Surrogate-model predictions

| compound | method | remark | result |
|---|---|---|---|
| Fm-3m Cu(100) on Cmcm HfSi2(010) | ML-predicted r2SCAN+rVV10 | - | work per unit area to separate the interface into two free surfaces 4.27 J/m2 |
| P4/mbm Hf3Si2(100) on Fm-3m Na2Se(110) | ML-predicted r2SCAN+rVV10 | this method failed a lab check: work of separation | work per unit area to separate the interface into two free surfaces 1.34 J/m2 |
| Pm-3m ThRh3(110)/I4/mmm HfH2(112) | ML-predicted r2SCAN+rVV10 | - | work per unit area to separate the interface into two free surfaces 3.99 J/m2 |
| I4/mcm Ta2Ni(110)/Pm-3m CsPbBr3(100) | ML-predicted r2SCAN+rVV10 | this method failed a lab check: work of separation | work per unit area to separate the interface into two free surfaces 1.89 J/m2 |
| P6/mmm TaB2(10-11)/Pnma SnS(100) | ML-predicted r2SCAN+rVV10 | this method failed a lab check: work of separation | work per unit area to separate the interface into two free surfaces 0.75 J/m2 |
| P6/mmm LaGa2(10-11)/Cmmm BiTi8O7(010) | ML-predicted r2SCAN+rVV10 | - | work per unit area to separate the interface into two free surfaces 1.61 J/m2 |
| Pm-3m HoRh(110)/P6/mmm TiB2(10-12) | ML-predicted r2SCAN+rVV10 | - | work per unit area to separate the interface into two free surfaces 3.45 J/m2 |
| Fd-3m HfW2(100) on P42/nmc HgI2(001) | ML-predicted r2SCAN+rVV10 | this method failed a lab check: work of separation | work per unit area to separate the interface into two free surfaces 2.24 J/m2 |
| Pmmn Cu3Sn(001)/R-3m Cs2O(0001) | ML-predicted r2SCAN+rVV10 | this method failed a lab check: work of separation | work per unit area to separate the interface into two free surfaces 0.46 J/m2 |
| R3m ZrCl2(0001) on P42/mnm GeO2(100) | ML-predicted r2SCAN+rVV10 | - | work per unit area to separate the interface into two free surfaces 0.39 J/m2 |
| zircon-structured YPO4(100) with a CuPd(110) overlayer | ML-predicted r2SCAN+rVV10 | this method failed a lab check: a work of adhesion's change between two substrates | reversible work per unit area to separate the interface into two free surfaces 0.85 J/m2 |
| Fm-3m Al(110)/R-3m KErTe2(0001) | ML-predicted r2SCAN+rVV10 | this method failed a lab check: work of separation | work per unit area to separate the interface into two free surfaces 0.24 J/m2 |
| Pa-3 PdAs2(110)/Pnma SrHfO3(001) | ML-predicted r2SCAN+rVV10 | this method failed a lab check: work of separation | work per unit area to separate the interface into two free surfaces 1.16 J/m2 |
| P63/mmc Re(0001) on Pm-3n Nb3Ge(111) | ML-predicted r2SCAN+rVV10 | - | work per unit area to separate the interface into two free surfaces 4.16 J/m2 |
| P6/mmm YCu5(10-10)/P2_1/c Bi2O3(10-1) | ML-predicted r2SCAN+rVV10 | this method failed a lab check: work of separation | work per unit area to separate the interface into two free surfaces 1.34 J/m2 |
| Fm-3m Al(100)/P-3m1 ZrS2(0001) | ML-predicted r2SCAN+rVV10 | this method failed a lab check: work of separation | work per unit area to separate the interface into two free surfaces 0.49 J/m2 |